Crystal  Space group  Method  Conduction-band spin splitting [meV]
SrH(OH)  P21/m  ML-r²SCAN+SOC  0.0
BaZnOS  Pnma  ML-r²SCAN+SOC  0.0
ScSbS₃  P2₁/m, no. 11  ML-r²SCAN+SOC  0.0
Pt₂Br₃F₅  P-1, no. 2  ML-r²SCAN+SOC  0.0
C₈H₂₄La₂O₂₀P₄  P-1, no. 2  ML-r²SCAN+SOC  0.0
LaBa₄ON₃  Pbca, no. 61  ML-r²SCAN+SOC  0.0
ZrCdRb₂O₄  P2/m, no. 10  ML-r²SCAN+SOC  0.0
SrCN₂  C2/c, no. 15  ML-r²SCAN+SOC  0.0